# Values estimated by a neural network for known or invented materials (not simulated directly)

Fdd2 PdF₄(010) on top of P3̄m1 Cs₂PtC₂(101̄0)
functional: ML-r2SCAN+rVV10 with HSE06 band edges
valence offset (film less substrate): -2.2 eV